| compound | symmetry | system | theory | remark | result |
|---|---|---|---|---|---|
| monoclinic La₅Au₄In₄ | Cm | - | ML-DFT-r2SCAN | - | plasma frequency 2.20 eV |
| β-In₀.₅Ga₁.₅O₃/β-Al₀.₇₅Ga₁.₂₅O₃ heterojunction, coherently strained to (−201)-oriented β-Al₀.₇₅In₀.₅Ga₀.₇₅O₃ | - | - | an ML model of a dielectric-dependent hybrid + spin-orbit coupling | this method failed a lab check | E_c(second layer) - E_c(first layer) 0.58 eV |
| Ge₄₁Se₄₃S₁₆ glass | - | - | ML-r2SCAN with HSE06's shift | a learned potential made the glass; this method failed a lab check | estimated optical gap E_opt from Tauc extrapolation 1.37 eV |
| monoclinic Sc₂In₄Ag₂Pd₃Au | P2₁/m | - | ML-DFT-r2SCAN | - | estimated VBM–CBM gap 0.00 eV |
| AgNaAl2S4 | I-42m | - | ML-r2SCAN+rVV10 | - | κ_L (avg., isotopically pure, 300 K, r2SCAN-BTE) 2.38 W m-1 K-1 |
| Zn₀.₂₅Cd₀.₇₅Se/Zn₀.₂₅Mg₀.₇₅Se₀.₀₆₂₅Te₀.₉₃₇₅ heterojunction, coherently strained to (001)-oriented GaAs₀.₃₁₂₅Sb₀.₆₈₇₅ | - | - | ML-HSE06 + spin-orbit coupling | this method failed a lab check | E_v(first layer) - E_v(second layer) -0.50 eV |
| triclinic O₁₇Se₁₂ | P1 | (100) surface | ML-r2SCAN+rVV10 | - | γ_surf 0.25 J/m² |
| In3Al2N5 | Pna21 | - | ML-r2SCAN+rVV10 | - | κ_L (avg., isotopically pure, 300 K, r2SCAN-BTE) 42 W m-1 K-1 |
| CuPd (110) on a SrSnO₃ (001) (orthorhombic perovskite type) substrate | - | - | ML-r2SCAN+rVV10 with HSE06 band edges | - | electron Schottky barrier 0.66 eV |
| film of Al (111) (Fm-3m) on AlInN₂ (100) (Pmc2₁) [wurtzite (11-20)] | - | - | ML-r2SCAN+rVV10 | this method failed a lab check | work of interfacial separation 2.24 J/m² |
| film of Pd₂B on β-Ga₂O₃ (-201) | - | - | ML-DFT-r2SCAN | - | areal energy density of the interface 0.87 J/m² |
| Ti3RuOF14 | P3m1 | - | ML-r2SCAN0 | - | ε(0) 8.4 |
| AlH12C12Br3N3 | P21/c | - | ML-r2SCAN+rVV10 | - | valence-band hole effective mass 5.1 mₑ |
| 90.7SiO₂-9.3Bi₂O₃ glass (mol%) | - | - | ML-r2SCAN with HSE06's shift | a learned potential made the glass; this method failed a lab check | estimated optical gap E_opt from Tauc extrapolation 5.04 eV |
| orthorhombic Gd₃SbO₇ | Cmcm | - | ML-DFT-r2SCAN | - | electron effective mass 0.58 mₑ |
| monoclinic Nb₂S | C2/m | - | ML-DFT-r2SCAN | - | bulk resistivity at room temperature 106 μΩ-cm |
| 22.7La₂O₃-42.9TiO₂-34.4SrO glass (mol%) | - | - | ML-r2SCAN+rVV10 | a learned potential made the glass | Young's modulus of elasticity 75 GPa |
| Ag (001) on an IrO₂ (101) (rutile type) substrate | - | - | ML-r2SCAN+rVV10 | this method failed a lab check | work of separation (WoS) 1.62 J/m² |
| triclinic Sr₂Ni₄AuO₅ | P1 | - | ML-DFT-r2SCAN | - | plasma frequency 1.08 eV |
| CdIn3AsS4 | P1 | - | ML-HSE06 with spin-orbit coupling where it matters, over all directions | - | electron effective mass 0.187 mₑ |
| Mg (0001) on a WO₂ (100) (tugarinovite type) substrate | - | - | ML-r2SCAN+rVV10 | this method failed a lab check | work of separation (WoS) 1.68 J/m² |
| orthorhombic LaCo₂As₃ | Pmmn | (011) surface | ML-r2SCAN+rVV10 | - | γ_surf 1.12 J/m² |
| trigonal Ra₃Bi₂TeO₉ | P-3c1 | - | ML-DFT-r2SCAN | - | electron effective mass 0.46 mₑ |
| ZnRh₂O₄ spinel | - | - | ML-r2SCAN+U and HSE06 | - | ε(0) 9.5 |
| monoclinic Ta₃₅MoN₁₈ | Cm | (001) surface | ML-DFT-r2SCAN | - | γ_surf 3.09 J/m² |
| tetragonal W₂Re₂Al₃ | I4/mmm | - | ML-r2SCAN, quasi-harmonic to first order | - | average linear CTE at room temperature (r2SCAN) 6.4 ×10⁻⁶ K⁻¹ |
| triclinic La₁₇SrSn₆O₃₆ | P1 | - | ML-DFT-r2SCAN | - | elastic shear modulus 36.1 GPa |
| CaHfO₃/AgTaO₃ heterojunction, coherently strained to (001)-oriented LaGa₀.₂₅In₀.₇₅O₃ | - | - | an ML model of a dielectric-dependent hybrid + spin-orbit coupling | this method failed a lab check | E_c(second layer) - E_c(first layer) -2.42 eV |
| tetragonal CsNa₂S₂ | P4/nmm | - | ML-DFT-r2SCAN | - | estimated VBM–CBM gap 1.59 eV |
| tetragonal Ru₄ZnGa | I422 | - | ML-DFT-r2SCAN | - | plasma energy ħω_p (r2SCAN) 3.84 eV |
| Tl (0001) on a LiNbO₃ (11−20) (lithium niobate type) substrate | - | - | ML-r2SCAN+rVV10 | this method failed a lab check | work of separation (WoS) 0.41 J/m² |
| Sr6SeS5 | C2/m | N on S's site | ML-r2SCAN+rVV10 with HSE06 band edges | further charges may be stable | (0/-) defect level above the top of the valence band 1.70 eV |